Read every value below as a machine-learned estimate of what the stated method would give, not as a calculation or measurement. Some random noise has been added.

The ML-estimated r2SCAN meta-GGA data give the relaxed adhesion energy (work per area to split the interface, minimized over which surface keeps the impurity) for ZnGa2O4 (001) (spinel structure) coated with Rh (001), with nitrogen at 2.9 atoms per nm² at the boundary (remark: not checked against measurements) as 0.8 J/m2.
The value we adopt for the ML-estimated r²SCAN+rVV10 interfacial work of separation (both surfaces relaxed, impurity retained by the one that binds it more strongly) of Al (111) on TaN (11-20) (ε-TaN structure) with oxygen at a dose of 1.0e15 cm^-2 between them (remark: this method has passed no lab check, and failed one on pairs that react) is 2.0 J/m2.
The ML-estimated HSE06 hybrid DFT result for the binding energy (positive if they attract) (between neutral defects) of the Nb-Bi pair (Nb_i–Bi_Ge) in Ge is about 0.6 eV.
In the ML-estimated HSE06 hybrid DFT description of Fe on B's site next to Pd on B's site in cubic BAs (F-43m), the binding energy of the complex (neutral defects, energy released on pairing) is 1.0 eV.
The relaxed work of adhesion obtained with ML-estimated r2SCAN meta-GGA for the interface between CuAu (101) and WO3 (001) (monoclinic tungsten trioxide structure) containing 6.5 fluorine atoms per square nanometre (remark: not checked against measurements) is 0.7 J/m2.
Method: ML-estimated r²SCAN+rVV10; property: separation energy per unit area (after relaxation, impurity kept on the side that minimizes the energy); structure: the Ni (111)/Ta-terminated TaN (0001) (ε-TaN structure) junction incorporating hydrogen at a dose of 1.0e15 cm^-2 (remark: this method has passed no lab check, and failed one on pairs that react); value: 3.24 J/m2.
Evaluating the neutral-interstitial binding energy for the defect in germanium made by adding interstitial silver to the dopant-decorated vacancy Te2V with ML-estimated HSE06 hybrid DFT gives 2.7 eV.
For the segregation energy per atom (most stable interface position minus a position inside the semiconductor) of an interstitial titanium atom at the HfGe (FeB type)/Si (001) interface (remark: an idealized interface), ML-estimated r2SCAN meta-GGA yields -3.6 eV.
With exchange and correlation described by ML-estimated r2SCAN meta-GGA, the segregation energy (negative when the best interface site is more stable than a site inside the semiconductor) for interstitial nickel placed at the Zr2Cu-on-Si (111) interface (remark: an idealized interface) is -1.65 eV.
The binding energy (positive if they attract) (between neutral defects) for the N_i–Ni_Ge complex in diamond-cubic germanium, according to ML-estimated HSE06 hybrid DFT, is 1.28 eV.
When Cu (111) on HfO2 (-111) (baddeleyite structure) with 0.50 ML of carbon between them (remark: this method failed a lab check: a work of adhesion's change between two substrates) is treated with ML-estimated r²SCAN+rVV10, the interfacial work of separation is 0.4 J/m2.
For a system consisting of interstitial iron at the Si (001) face beneath a layer of HfN (rock salt) (remark: an idealized interface), the ML-estimated r2SCAN meta-GGA bulk-to-interface transfer energy (dopant energy at the best interface site minus that in the semiconductor) is -2.4 eV.
The ML-estimated HSE06 hybrid DFT number for the total vacancy-dopant binding energy of a vacant site bordered by two Ge and two N in substitutional positions in diamond cubic Si (Fd-3m) (remark: all defects neutral) is 5.8 eV.
When a vacancy decorated with one Si and one Al on adjacent substitutional sites in diamond-cubic germanium (Fd3̄m) is treated with ML-estimated HSE06 hybrid DFT, the vacancy-dopant cluster binding energy (amount by which the neutral cluster lies below all its isolated neutral parts) is 1.1 eV.
Checked the ML-estimated HSE06 hybrid DFT binding energy of the complex (neutral pair from neutral constituents, positive means attraction) for Co<sub>i</sub>-Cr<sub>i</sub> in InGaZnO<sub>4</sub> (indium gallium zinc oxide) (P2/m, an ordered alloy) and got 1.12 eV.
Note on interstitial molybdenum at the boundary between Si (001) and a film of a-ErLaO3 (remark: an idealized interface; a learned potential made the glass): interfacial dopant segregation energy with ML-estimated r2SCAN meta-GGA is about -3.70 eV.
